Learned estimates of DFT results for known or invented materials (not first-principles results):

- ZnTe/In0.5Ga0.5As0.3125P0.6875 on In0.25Al0.75As(001): ML-HSE06+SOC (remark: this method failed a lab check) electron barrier from the first layer into the second -0.91 eV
- TlAgCa2Cl6(0001) (#146): ML-r²SCAN+rVV10 ionization energy 6.75 eV
- Ga2ZrO3 (#2): ML-r2SCAN meta-GGA energy of formation -2.30 eV/atom
- Si7GeSeS14 (C2): ML-DFT-LDA estimated band gap 2.01 eV
- LaScGa4 (P6/mmm): ML-r2SCAN meta-GGA estimated band gap 0.00 eV
- SrZr4CN4(0001) (#166): ML-r2SCAN meta-GGA work function 3.13 eV
- Zn2InSbN4 (Pmn21), (230) surface: ML-r²SCAN+rVV10 surface energy 1.50 J/m2
- TaNbO2NF3 (Pnma): ML-r²SCAN+rVV10 energy of formation -2.88 eV/atom
- Al0.4375Ga0.5625As0.5625P0.4375/In0.1875Al0.8125Sb, pseudomorphic on InP(001): ML-HSE06+SOC (remark: this method failed a lab check) electron barrier from the first layer into the second 0.31 eV
- LiY3Si2O8F2 (C2/c), (10-1) surface: ML-r2SCAN meta-GGA surface energy 1.03 J/m2
- trigonal BaMg2As2 (0001) covered by orthorhombic TaNi3 (010): ML-r²SCAN+rVV10 with HSE06 band edges (remark: this method failed a lab check) electron barrier 0.41 eV
- PbZr0.5Sn0.5O3/Sr0.5Pb0.5SnO3 on Ba0.5Pb0.5SnO3(001): an ML model of a dielectric-dependent hybrid+SOC (remark: this method failed a lab check) electron barrier from the first layer into the second -0.58 eV
- MgAu2F8 (#14): ML-r2SCAN meta-GGA mean electron mass 2.8 m_e
- melt-quenched amorphous Al18.6P15.3O66.1: ML-r2SCAN meta-GGA (remark: a learned potential made the glass) static dielectric constant 5.31
- Ca3SbAs(001) (#64), from the bulk band edges: ML-HSE06 hybrid DFT ionization energy 3.14 eV
- BaZnSnSe4 (I222), Se vacancy: ML-HSE06 hybrid DFT (remark: further charges may be stable) transition level above valence band (+1/0) 0.64 eV
- Ba6Ag2Pd7Au9 (C2/m): ML-HSE06 hybrid DFT estimated band gap 0.00 eV
- Y2FeZrO6 (#14): ML-r²SCAN+U mean electron mass 4.3 m_e
- ordered AlAs0.8P0.2 (#5), migration of the P vacancy, path: the easiest: ML-HSE06 on a learned potential's paths migration barrier 2.32 eV
- Mg3SiO5 (#1): ML-r2SCAN meta-GGA energy of formation -2.99 eV/atom
- In6Se7 (#11), Br at the Se position: ML-r²SCAN+rVV10 with HSE06 band edges (remark: further charges may be stable) transition level above valence band (+1/0) 0.29 eV
- ordered Hg0.25Cd0.75O (#156): ML-r2SCAN meta-GGA bulk modulus 97 GPa
- AuRhO2 (P63/mmc): ML-vdW-DF-cx energy of formation -0.59 eV/atom
- melt-quenched amorphous Ti19.6Al10.2Zr5.3O65: ML-r²SCAN+rVV10 (remark: a learned potential made the glass) density 4.03 g/cm³